Calculated results with some random noise added

gallium phosphide (GaP), cadmium-on-gallium substitution next to a cadmium-on-gallium substitution / approximate HSE06 / E_b for Cd_{Ga}¹⁻ + Cd_{Ga}¹⁻ + h⁺ -> (Cd_{Ga}-Cd_{Ga})¹⁻ (energy released on pairing) 0.14 eV
3C-silicon carbide (No. 216), boron-on-silicon substitution next to a boron-on-silicon substitution / approximate HSE06 / E_b for E_F at the CBM (energy released on pairing) -0.08 eV
cubic yttria (No. 206), aluminum-on-yttrium substitution next to a silicon-on-yttrium substitution / approximate HSE06 / E_b for Al_{Y}⁰ + Si_{Y}¹⁺ -> (Al_{Y}-Si_{Y})¹⁺ (energy released on pairing) 0.52 eV
α-aluminum oxide, chlorine-on-oxygen substitution next to a zirconium-on-aluminum substitution / approximate HSE06 (remark: Cl_O–Zr_Al(-1) has rearranged away from the named sites; the host may rearrange around Cl_O–Zr_Al(-1)) / E_b for Cl_{O}¹⁺ + Zr_{Al}¹⁻ + e⁻ -> (Cl_{O}-Zr_{Al})¹⁻ (energy released on pairing) 2 eV
baddeleyite-type hafnia, magnesium-on-hafnium substitution next to a tungsten-on-hafnium substitution / approximate HSE06 / E_b for neutral defects (energy released on pairing) 4.42 eV
zinc-blende SiGe (F-43m), C on Si's site next to interstitial F, an ordered alloy / approximate HSE06 (remark: C_Si–F_i(+1) can rearrange into a lower defect; C_Si(0) can rearrange into a lower defect; F_i(+1) can rearrange into a lower defect; F_i can rearrange into a lower defect) / E_b for C_{Si}⁰ + F_{i}¹⁺ -> (C_{Si}-F_{i})¹⁺ (energy released on pairing) 0.23 eV
beta-gallium(III) oxide, lithium-on-gallium substitution next to an interstitial hydrogen atom / approximate HSE06 / E_b for neutral defects (energy released on pairing) 4.03 eV
alpha-quartz GeO2 (P3121), Al on Ge's site next to interstitial H / approximate HSE06 / E_b for neutral defects (energy released on pairing) 5.11 eV
silicon (Si), substitutional tin next to an interstitial carbon atom / approximate HSE06 / E_b for E_F at midgap (energy released on pairing) 0.77 eV
2H-molybdenum disulphide, carbon-on-sulfur substitution next to a selenium-on-sulfur substitution / approximate HSE06 / E_b for C_{S}⁰ + Se_{S}⁰ -> (C_{S}-Se_{S})⁰ (energy released on pairing) 0.1 eV
baddeleyite (zirconium dioxide), calcium-on-zirconium substitution next to a nitrogen-on-oxygen substitution / approximate HSE06 (remark: the host may rearrange around Ca_Zr(0); the host may rearrange around N_O(+3)) / E_b for Ca_{Zr}⁰ + N_{O}³⁺ -> (Ca_{Zr}-N_{O})³⁺ (energy released on pairing) 2.59 eV
tetragonal STO (No. 140), lanthanum-on-strontium substitution next to a strontium-site vacancy / approximate HSE06 (remark: sensitive to the host's soft mode; the perfect host can distort, which the reference lacks; La_Sr–v_Sr(+1) has rearranged away from the named sites; the host may rearrange around La_Sr–v_Sr(+1); the host may rearrange around v_Sr(0)) / E_b for La_{Sr}¹⁺ + V_{Sr}⁰ -> (La_{Sr}-V_{Sr})¹⁺ (energy released on pairing) 1.06 eV